Machine-learning estimates, not calculations

cuprite Cu2O, 1NN complex of one Li atom in place of a host Cu atom with the N-on-O substitution / surrogate HSE06 / fixed-charge binding energy (q = -1): -0.21 eV
GaAs, diffusing Be interstitials carrying total charge 0, zinc-blende / ML-estimated r2SCAN / migration enthalpy: 0.86 eV
HfZrO4 (Pc), Ba substituting for Hf immediately neighbouring a single Ag atom replacing Zr, an ordered alloy / ML-predicted HSE06 (remark: shallow levels aren't counted) / transition level above valence band (+1/0): 0.57 eV
wurtzite ZnO, interstitial Mn as a nearest neighbour of an extra H atom between lattice sites / ML-estimated HSE06 (remark: shallow levels aren't counted) / thermodynamic +2/+1 level above the valence band: 1.62 eV
rhombohedral LaAlO3, nearest-neighbor pair of a Cu_i interstitial and hafnium in place of one aluminum atom / estimated HSE06 / binding energy in the neutral charge state: 1.24 eV
alpha-quartz SiO2, Nb on Si's site next to P on O's site / surrogate HSE06 / binding energy (positive if they attract) (Fermi level at the valence band's top): 0.07 eV
theta-Al2O3 (C2/m), As on O's site next to interstitial F / estimated HSE06 / defect-pair binding energy for As_O(-1) + F_i(-1) → As_O–F_i(-2): -0.09 eV
B3 AlAs, complex of Ta at an Al site and a V_Al vacancy / surrogate HSE06 (remark: shallow levels aren't counted) / transition level above valence band (+2/+1): 0.01 eV
diamond cubic Si (Fd-3m), H on Si's site next to interstitial vanadium (V, which isn't a vacancy) / estimated HSE06 / binding energy (positive if they attract) (H_Si(-1) + vanadium_i(+1) → H_Si–vanadium_i(0)): 1.68 eV
litharge-type SnO, single Li interstitial in the first coordination shell of K at a site normally held by Sn / ML-HSE06 / neutral complex dissociation energy: 0.98 eV
cubic BAs (F-43m), complex of Nb substituting for B and substitutional Sn on the B sublattice / surrogate HSE06 / energy gain upon Nb_B(+1) + Sn_B(+1) → Nb_B–Sn_B(+2): -0.3 eV
monoclinic HfO2, arsenic atom occupying a hafnium site paired with a S_O substitution / ML-predicted HSE06 / binding energy (positive if they attract) (between neutral defects): 1.28 eV
beta-Ga2O3 (C2/m), Br atom occupying an O site next to Cu on the Ga site / surrogate HSE06 (remark: shallow levels aren't counted) / energy of the +2/+1 transition above the valence band top: 0.28 eV
zinc-blende BN, Be_B substitution paired with substitutional W on the B sublattice / ML-estimated HSE06 (remark: shallow levels aren't counted) / ε(-1/-2) above the valence band maximum: 5.72 eV
GaN (P63mc), vacancy-assisted Sr on Ga sites (with V_Ga) in the -4 charge state, wurtzite / ML-predicted HSE06 / migration energy: 2.64 eV
zinc-blende InP (F-43m), complex of Ga substituting for P and Cu occupying one In site at nearest-neighbour separation / ML-HSE06 (remark: shallow levels aren't counted) / transition level above valence band (0/-1): 0.79 eV